Machine-learning estimates, not calculations

Al2O3 in R-3c, Mn migration by the interstitial mechanism, corundum, charge 0; estimated r2SCAN; migration barrier: 2.39 eV
monoclinic ZrO2, Co on interstitial sites, q = +3; estimated HSE06; hopping barrier for long-range diffusion: 3.34 eV
bixbyite In2O3, diffusing Co interstitials in charge state +1; ML-estimated HSE06; rate-limiting migration barrier: 0.82 eV
bixbyite Y2O3, vacancy-assisted Sr on Y sites (with V_Y) in charge state -4; ML-predicted HSE06; migration barrier: 2.63 eV
HfO2, vacancy-assisted Se on O sites (with V_O) carrying total charge +2, monoclinic; surrogate HSE06; migration barrier: 2.77 eV
HfZrO4 in Pc, interstitial Ga diffusion, ordered ferroelectric, charge -1; surrogate r2SCAN; migration barrier: 1.21 eV
MoS2, -1 state of H in interstitial configuration, bulk 2H; surrogate HSE06; migration barrier: 0.79 eV
rock-salt MgO, vacancy-mediated Sr_Mg (V_Mg partner), q = -2; ML-HSE06; long-range migration barrier: 2.53 eV